Learned estimates of DFT results for real and hypothetical materials:

Calculations on HfRh2Cu (space group Fm-3m) with ML-DFT-r2SCAN yield a reflectance (λ = 633 nm) of 55.5 %.
Calculations on Sc₈GeS₃Se₄ (space group P31m, no. 157) with ML-DFT-r2SCAN yield a reflectance (λ = 633 nm) of 34.9 %.
Calculations on Ca₈Zr₃TaGa₅ (space group P6/mmm, no. 191) with ML-DFT-r2SCAN yield a reflectance (λ = 633 nm) of 53.0 %.
With ML-DFT-r2SCAN, we obtain for Mg₄Zr₅ (space group P4/nbm, no. 125) a reflectance (λ = 633 nm) of 62.4 %.
With ML-DFT-r2SCAN, we obtain for Ca₃MgZn₄ (space group P4/mmm, no. 123) a reflectance (λ = 633 nm) of 66.3 %.
With ML-DFT-r2SCAN, we obtain for Sr₂Ca₃Zn₂ (space group C2/m, no. 12) a reflectance (λ = 633 nm) of 72.0 %.
With ML-DFT-r2SCAN, we obtain for Y₂RuRhAl₄ (space group Amm2, no. 38) a reflectance (λ = 633 nm) of 54.7 %.
With ML-DFT-r2SCAN, we obtain for Al₁₆SnIr₃Pt₅Rh₁₄ (space group P4mm, no. 99) a reflectance (λ = 633 nm) of 53.0 %.
Calculations on V₁₆CrNi₃W₁₄ (space group Immm, no. 71) with ML-DFT-r2SCAN yield a reflectance (λ = 633 nm) of 60.6 %.
Calculations on Y₁₈Ta₄As₉C₆N₄ (space group C2/m, no. 12) with ML-DFT-r2SCAN yield a reflectance (λ = 633 nm) of 36.7 %.
With ML-DFT-r2SCAN, we obtain for CoIr5 (space group P-62m) a reflectance (λ = 633 nm) of 70.6 %.
With ML-DFT-r2SCAN, we obtain for Mg₃AuGe₃ (space group I4̄m2, no. 119) a reflectance (λ = 633 nm) of 55.5 %.
With ML-DFT-r2SCAN, we obtain for Rh2Au3ZnAl4 (space group P-4m2) a reflectance (λ = 633 nm) of 57.1 %.
Calculations on Ga2Ag3 (space group Cmcm) with ML-DFT-r2SCAN yield a reflectance (λ = 633 nm) of 77.0 %.
Calculations on Al₃Zn₁₅In₂₀Ge₂ (space group P3m1, no. 156) with ML-DFT-r2SCAN yield a reflectance (λ = 633 nm) of 84.8 %.
With ML-DFT-r2SCAN, we obtain for Ba₂Sc₃Sn₄ (space group P2₁/c, no. 14) a reflectance (λ = 633 nm) of 46.9 %.